strontium bismuth scandium oxide (Sr2BiScO6) (space group P21/c), Pm substituting for Sr
functional: ML-r²SCAN with HSE06 band edges
remark: further charges may be stable; 4f levels left out
ε(0/+) − Ev: 3.3 eV

aluminum phosphide (AlP) (space group P63mc), As substituting for Al
functional: ML-HSE
remark: further charges may be stable
ε(0/+) − Ev: 1.3 eV

lanthanum tantalate (LaTaO4) (space group I41/a), N substituting for O
functional: ML-r²SCAN with HSE06 band edges
remark: further charges may be stable
ε(0/+) − Ev: 1.9 eV

ordered Mg0.25Cd0.75O (space group P-43m), H in an interstitial position
functional: ML-HSE
remark: further charges may be stable
ε(0/+) − Ev: 1.8 eV

MgZnS2 (space group R3m), S on Zn's site
functional: ML-r²SCAN+rVV10 with HSE06 band edges
remark: further charges may be stable
ε(0/+) − Ev: 0.9 eV

magnesium zirconium nitride (MgZrN2) (space group I41/amd), Nb substituting for Zr
functional: ML-r²SCAN with HSE06 band edges
remark: further charges may be stable
ε(0/+) − Ev: 1.6 eV

rubidium protactinium selenide (Rb5PaSe5) (space group C2/m), Se vacancy
functional: ML-r²SCAN+rVV10 with HSE06 band edges
remark: further charges may be stable
ε(0/+) − Ev: 2.1 eV

zinc gallium selenide (ZnGa2Se4) (space group I-4), Gd substituting for Zn
functional: ML-HSE
remark: further charges may be stable; 4f levels left out
ε(0/+) − Ev: 2.5 eV

ZnS (space group P63mc), Gd on Zn's site
functional: ML-r²SCAN+rVV10 with HSE06 band edges
remark: further charges may be stable; 4f levels left out
ε(0/+) − Ev: 3.3 eV

scandium disilicate (Sc2Si2O7) (space group C2/m), Y substituting for Si
functional: ML-r²SCAN with HSE06 band edges
remark: further charges may be stable
ε(0/+) − Ev: 0.5 eV

tin iron sulfide (SnFe3S4) (space group P-43m), Cr substituting for Fe
functional: ML-r²SCAN with HSE06 band edges
remark: further charges may be stable
ε(0/+) − Ev: 0.7 eV

BaO9Si4 (space group P321), Ca substituting for Ba
functional: ML-HSE
remark: further charges may be stable
ε(0/+) − Ev: 0.7 eV

calcium sulfide (CaS) (space group Fm-3m), As substituting for S
functional: ML-r²SCAN+rVV10 with HSE06 band edges
remark: further charges may be stable
ε(0/+) − Ev: 0.6 eV

AgCdCuGeSe4 (space group I-4), Ba substituting for Ag
functional: ML-HSE
remark: further charges may be stable
ε(0/+) − Ev: 0.8 eV

Cd2GeSe4 (space group Pnma), Se-on-Ge antisite
functional: ML-HSE
remark: further charges may be stable
ε(0/+) − Ev: 0.5 eV

beryllium diphosphide (BeP2) (space group C2/c), Se substituting for P
functional: ML-r²SCAN with HSE06 band edges
remark: further charges may be stable
ε(0/+) − Ev: 1.1 eV